Surrogate-model predictions

crystal & functional & work of separation [J/m²] \\
\hline
Pm-3m YZn(100) on Pnma PdGe(101) & surrogate r²SCAN+rVV10 & 3.13 \\